Estimates for ideal, clean interfaces

Fm-3m Ir(110)/P6_3/mmc NbSe2(0001) was studied in ML-r²SCAN+rVV10, where its work of separation equals 2.1 J/m².
Within ML-r²SCAN+rVV10, P6_3/mmc Nb2GaC(10-10)/Pm-3m LaZn(110) is found to have a work of separation of 1.95 J/m².
I4_1md TaAs(101)/R-3m Bi(01-12) was studied in ML-r²SCAN+rVV10, where its work of separation equals 1.61 J/m².
Within ML-r²SCAN+rVV10, Fm-3m HfC(100)/Fm-3m PbTe(100) (remark: this method failed a lab check: work of separation) is found to have a work of separation of 0.78 J/m².